# ML estimates for possibly hypothetical materials (not simulated directly)

formula	symmetry	system	functional	remark	result
amorphous Ge70Al30 oxide	-	-	ML-r²SCAN+rVV10	a learned potential made the glass	formation energy E_f -2.10 eV/atom
Al₂GaSbTe₃	R3̄m	-	ML-DFT (r2SCAN)	-	high-frequency dielectric constant ε_∞ (r2SCAN) 8.7
tetragonal yttrium disilicide (001)/tetragonal InGaSb₂(100) [zincblende (110)] interface	-	-	ML-r²SCAN+rVV10 with HSE06 band edges	this method failed a lab check	n-SBH -0.05 eV
NbPt₁₂Sn₃ intermetallic	P4/mmm	-	ML-DFT (r2SCAN)	-	formation energy -0.48 eV/atom
CdZn₃S₄ (cadmium zinc sulfide)	I4̄2m	-	ML-hybrid DFT (HSE06)	-	predicted band-gap energy 2.96 eV
BaY₂Zn₃Te₇ (barium yttrium zinc telluride)	P6₄22	Al_{Zn}	ML-DD-RSH-CAM	further charges may be stable	(0/+1) level relative to the valence band maximum 1.78 eV
Tl₂HfGe₃S₉	P6₃/m	(101̄0) slab	ML-DFT (r2SCAN)	-	VBM depth below vacuum 5.93 eV
La₂Au₄Ga₃Al intermetallic	P4̄m2	-	ML-DFT (r2SCAN)	-	Drude plasma energy ħΩ_p 4.81 eV
amorphous As40Ge10S50	-	-	ML-r²SCAN+D3	a learned potential made the glass	energy of formation -0.09 eV/atom
La₀.₆₂Si₀.₃₈O₁.₆₉ glass	-	-	ML-hybrid DFT (HSE06)	a learned potential made the glass	predicted band gap E_g including band-tail states 5.50 eV
Cu₂(PO₄)I	C2/c	iodine diffusing interstitially, ion charge: -1, path: the easiest	ML-r²SCAN on a learned potential's paths	-	migration energy 0.29 eV
Ba₄OSe₂S	Imma	(013) slab, from the bulk band edges	ML-DFT (r2SCAN)	-	VBM depth below vacuum 4.14 eV
SrAu₂Al₄ intermetallic	Pnma	-	ML-DFT (r2SCAN)	-	orientation-averaged linear expansion coefficient α(300 K) 13.6 ppm/K
Sn₀.₅₂Ga₀.₄₁Ba₀.₀₇O₁.₇₂ glass	-	-	ML-r²SCAN+rVV10	a learned potential made the glass	density 6.05 g/cm3
SrSn(BO₃)₂	R3̄	-	ML-r²SCANh	-	static k value 8.5
La₈ZrCu₂Te₆As₄	Pmm2	-	ML-r²SCAN+rVV10	-	bulk modulus B_0 67 GPa